Properties predicted by machine learning for possibly hypothetical materials

Crystal	Symmetry	Theory	Result
triclinic Nb3InCo6Ag3Br3O21	P-1	ML-r²SCAN	r2SCAN electronic dielectric constant 6.62
Ni2GeO4	Pbam	ML-HSE06	electronic contribution to the dielectric constant 4.32
monoclinic Mn5CrF21	P2_1/c	ML-HSE06	electronic contribution to the dielectric constant 2.84
orthorhombic Na2MgTe2	Ibam	ML-r²SCAN	r2SCAN electronic dielectric constant 4.58
Li6BiSb	P2221	ML-r²SCANh	electronic contribution to the dielectric constant 8.1
rhombohedral NaPbF3	R3c	ML-HSE06	electronic contribution to the dielectric constant 2.63
Zn4HfN4	P2/c	ML-r²SCAN	r2SCAN electronic dielectric constant 7.20
monoclinic C5H8ClN3	C2/m	ML-r²SCAN+rVV10 and PBEsol+U	electronic contribution to the dielectric constant 3.00
tetragonal CuB2O4	P4_2/mnm	ML-HSE06	electronic contribution to the dielectric constant 3.46
cubic ordered In1.5Ga0.5O3	Ia-3	ML-r²SCAN	r2SCAN electronic dielectric constant 4.34
Hg2NCl	Pna21	ML-HSE06	electronic contribution to the dielectric constant 4.79
triclinic BaLaTa2O3N3	P1	ML-HSE06	electronic contribution to the dielectric constant 6.47
CdC7F2O6·3H2O	P1	ML-HSE06	electronic contribution to the dielectric constant 2.55
monoclinic MgSb2KrF14	Cm	ML-r²SCAN and r²SCAN+rVV10	electronic contribution to the dielectric constant 2.06
RbTl3Hg2Ge2Te2Se6	C2/m	ML-r²SCAN	r2SCAN electronic dielectric constant 8.1
cubic ZnAl2S4	Fd-3m	ML-r²SCAN	r2SCAN electronic dielectric constant 5.81
Tb2CuB8O16	P21/c	ML-r²SCANh	electronic contribution to the dielectric constant 2.97
rhombohedral K4SrCaSe4O12	R-3m	ML-r²SCAN	electronic contribution to the dielectric constant 2.81
Cs3NaAu2P2	Pm	ML-HSE06	electronic contribution to the dielectric constant 6.45
RbLiAl2Se4	Pna21	ML-r²SCAN	r2SCAN electronic dielectric constant 4.22
CaMn2F6	P-31m	ML-r²SCAN	electronic contribution to the dielectric constant 2.24
orthorhombic Sr2NbO4Cl	Pbcm	ML-r²SCAN	r2SCAN electronic dielectric constant 3.21
CaSe2O5	Pbcn	ML-r²SCAN	r2SCAN electronic dielectric constant 3.10
BaSc2Te4	P2/m	ML-r²SCAN and r²SCAN+rVV10	electronic contribution to the dielectric constant 8.2
orthorhombic CsSO2At	Pnma	ML-HSE06	electronic contribution to the dielectric constant 3.57
tetragonal CaAgOF	P4/nmm	ML-r²SCAN	electronic contribution to the dielectric constant 3.97
triclinic Hg3CrO4S2	P-1	ML-HSE06	electronic contribution to the dielectric constant 5.48
triclinic PbCa15Si8O32	P1	ML-r²SCAN	r2SCAN electronic dielectric constant 3.14
orthorhombic Mn2SiSe4	Pnma	ML-HSE06	electronic contribution to the dielectric constant 6.71
orthorhombic CaGa4S7	Pmn2_1	ML-r²SCAN	r2SCAN electronic dielectric constant 4.83
rhombohedral AlVO4	R3c	ML-r²SCAN	electronic contribution to the dielectric constant 3.04
tetragonal CaSbMo2O8	I-4	ML-r²SCAN+U and HSE06	electronic contribution to the dielectric constant 5.07